F-43m GaAs(100) on F-43m SiC(100), fit 2 | ML-r²SCAN+rVV10 | interface dipole barrier: -1.12 eV
R-3m Cs2O(0001) on P63/mmc MoS2(0001) | ML-r²SCAN+rVV10 | interface dipole barrier: -2.82 eV